Within ML-DFT (r2SCAN), Hf10Sc11SbRu13 (Amm2) is found to have a free-carrier plasma frequency of 2.43 eV. Nb3Hg9Te2Se2F20 (P-31m) was studied in ML-r2SCAN+rVV10, where its free-carrier plasma frequency equals 2.00 eV. ordered La₃Y₃Sn₀.₅Ge₀.₅S₅ (P4/mmm, tetragonal) was studied in ML-DFT (r2SCAN), where its free-carrier plasma frequency equals 3.92 eV. Hf₄InNiN₂ (P3̄m1, trigonal) was studied in ML-DFT (r2SCAN), where its free-carrier plasma frequency equals 3.41 eV. CaLaCuSi₃ (Fmmm, orthorhombic) was studied in ML-DFT (r2SCAN), where its free-carrier plasma frequency equals 2.96 eV. Ca₃Rh₈Au (R3m, rhombohedral) was studied in ML-DFT (r2SCAN), where its free-carrier plasma frequency equals 4.32 eV. Ti3MoCo2 (P4/mmm) was studied in ML-DFT (r2SCAN), where its free-carrier plasma frequency equals 3.97 eV. Within ML-DFT (r2SCAN), RhSi₄As₄ (P1, triclinic) is found to have a free-carrier plasma frequency of 2.76 eV. Sc₂Ru₄SnTe (P4/mmm, tetragonal) was studied in ML-r2SCAN, from the Fermi surface, where its ⟨ħω_p⟩ equals 1.77 eV. Within ML-DFT (r2SCAN), LaOs2 (Fd-3m) is found to have a free-carrier plasma frequency of 3.84 eV. Within ML-DFT (r2SCAN), Ti₃Rh₂Cd₃ (P4/mmm, tetragonal) is found to have a free-carrier plasma frequency of 3.06 eV. Within ML-DFT (r2SCAN), CoZnP (F4̄3m, cubic) is found to have a free-carrier plasma frequency of 6.13 eV. Sr₄Ti₂Co₅ (P2/m, monoclinic) was studied in ML-r2SCAN+rVV10, where its free-carrier plasma frequency equals 1.86 eV. Within ML-DFT (r2SCAN), Y₄CrGa₁₂ (Im3̄m, cubic) is found to have a free-carrier plasma frequency of 3.81 eV. Within ML-DFT (r2SCAN), In₆B (Cm, monoclinic) is found to have a free-carrier plasma frequency of 5.88 eV. Within ML-DFT (r2SCAN), Ti2Cu4Si7Pd3 (Fddd) is found to have a free-carrier plasma frequency of 2.85 eV.